# Output of a DFT surrogate for known or invented materials (not first-principles results)

compound & symmetry & system & functional & result \\
\hline
calcium aluminum arsenide (Ca$_3$AlAs$_3$) & Cmce, no. 64 & (001) face & an ML model of the study of adsorption in HSE06 (starting from r²SCAN's structures) & HSE06 adsorption energy of OH -0.01 eV \\
CaIr2B2 & Fddd & (111) surface & an ML model of the study of adsorption in HSE06+D4 (starting from r²SCAN's structures) & hydrogen adsorption energy E$_{ads}$ at the HSE06-D4 level -1.26 eV \\
magnesium aluminum oxide (Mg$_4$Al$_6$O$_{13}$) & I-43m, no. 217 & (310) face & ML-RPBE & E$_{ads}$(Cl) from RPBE -0.81 eV \\
Li6Sb7 & R-3m & (10-17) surface & ML-RPBE & RPBE E$_{ad}$(OH) -0.72 eV \\
Ni(111) & - & - & an ML model of the study of adsorption in HSE06+D4 (starting from r²SCAN's structures) & hydrogen adsorption energy E$_{ads}$ at the HSE06-D4 level -0.68 eV \\
In2Ga4Sn3Te3 & P-1 & (100) surface & an ML model of the study of adsorption in HSE06+D4 (starting from r²SCAN's structures) & hydrogen adsorption energy E$_{ads}$ at the HSE06-D4 level 0.18 eV \\
NiAuGa & Imma & (001) surface & ML-RPBE & RPBE E$_{ad}$(CO) -0.79 eV \\
palladium copper telluride (Pd$_6$CuTe) & C2/m, no. 12 & (001) face & an ML model of the study of adsorption in HSE06+D4 (starting from r²SCAN+rVV10's structures) & oxygen adsorption energy E$_{ads}$ at the HSE06-D4 level 1.63 eV \\
Al$_2$C$_2$CrTiW(001) & P2$_1$/m, no. 11 & - & an ML model of the study of adsorption in HSE06 (starting from r²SCAN's structures) & HSE06 ΔE$_{ads}$(H) -0.36 eV \\
Ba3Ti2SiO9 & P63/mmc & (11-20) surface & an ML model of the study of adsorption in HSE06 (starting from r²SCAN's structures) & HSE06 adsorption energy of CO -0.39 eV \\
BaTmCo4O7 & P1 & (100) surface & an ML model of the study of adsorption in HSE06 (starting from r²SCAN's structures) & HSE06 ΔE$_{ads}$(H) -0.93 eV \\
As2PtRh & P21/m & (001) surface & an ML model of the study of adsorption in HSE06+D4 (starting from r²SCAN+rVV10's structures) & oxygen adsorption energy E$_{ads}$ at the HSE06-D4 level 1.38 eV \\
intermetallic Cr$_2$NiPt(201) & Pmmm, no. 47 & - & ML-RPBE & E$_{ads}$(O) from RPBE -1.01 eV \\
Ru7TiO16 & Immm & (010) surface & ML-r2SCAN & ΔE_OH* (r2SCAN) 0.15 eV \\
ordered HfTa$_{0.5}$Nb$_{0.5}$Mn$_2$(01-18) & R-3m, no. 166 & - & ML-r2SCAN & ΔE_OOH* (r2SCAN) 1.53 eV \\
Ca2Ge3SbP3Ir9 & Amm2 & (113) surface & an ML model of the study of adsorption in HSE06 (starting from r²SCAN's structures) & HSE06 ΔE$_{ads}$(H) -0.95 eV \\
Al$_6$B$_2$C$_8$Co$_5$Mg(001) & P-4m2, no. 115 & - & ML-RPBE & E$_{ads}$(S) from RPBE -1.25 eV \\
tetragonal Cu₂HgSnTe₄ & #82 & (110) surface plane & an ML model of the study of adsorption in HSE06 (starting from r²SCAN's structures) & HSE06 ΔE$_{ads}$(H) 0.10 eV \\
tungsten manganese boride (W$_2$MnB$_2$) & Immm, no. 71 & (211) face & ML-RPBE & E$_{ads}$(H) from RPBE -0.69 eV \\
intermetallic Sc$_5$ZrCo$_4$(001) & P4/mmm, no. 123 & - & ML-RPBE & RPBE E$_{ad}$(CO) -3.29 eV \\
niobium molybdenum oxide (Nb$_2$Mo$_2$O$_{11}$) & R-3m, no. 166 & (0001) face & an ML model of the study of adsorption in HSE06+D4 (starting from r²SCAN's structures) & HSE06-D4 adsorption energy of OH 2.59 eV \\
ScHf2N & C2/m & (31-1) surface & ML-r2SCAN & ΔE_CO* (r2SCAN) -3.81 eV \\
Sr3Sn & Pnma & (001) surface & an ML model of the study of adsorption in HSE06+D4 (starting from r²SCAN+rVV10's structures) & hydrogen adsorption energy E$_{ads}$ at the HSE06-D4 level -0.85 eV \\
V6Mo5Al & Immm & (101) surface & ML-RPBE & RPBE E$_{ad}$(CO) -2.11 eV \\
hafnium tungsten nitride (HfW$_2$N$_4$) & Pnnm, no. 58 & (010) face & ML-r2SCAN & ΔE_CO* (r2SCAN) -1.87 eV \\
lithium scandium telluride (LiScTe$_2$) & I-42d, no. 122 & (110) face & an ML model of the study of adsorption in HSE06+D4 (starting from r²SCAN's structures) & sulfur adsorption energy E$_{ads}$ at the HSE06-D4 level -0.38 eV \\
intermetallic WTi$_3$(0001) & P6$_3$/mmc, no. 194 & - & ML-BEEF-vdW, on RPBE's structures & BEEF-vdW hydrogen adsorption energy E$_{ads}$ -0.97 eV \\
titanium niobium tin boride (Ti$_7$Nb$_2$Sn$_4$B$_{14}$) & R-3m, no. 166 & (0001) face & ML-r2SCAN & r²SCAN adsorption energy of H 0.11 eV \\
Sc4Rh2PdSn & R-3m & (10-17) surface & ML-RPBE & E$_{ads}$(N) from RPBE -1.27 eV \\
MgHf3Zr2N6 & C2/m & (11-1) surface & ML-RPBE & E$_{ads}$(H) from RPBE -0.46 eV \\
intermetallic Zr$_6$CoAu$_2$(11-20) & P-62m, no. 189 & - & an ML model of the study of adsorption in HSE06 (starting from r²SCAN's structures) & HSE06 ΔE$_{ads}$(H) -1.23 eV \\
iron vanadium aluminum carbide (FeVAlC) & P6$_3$mc, no. 186 & (21-30) face & ML-RPBE & E$_{ads}$(S) from RPBE -2.04 eV \\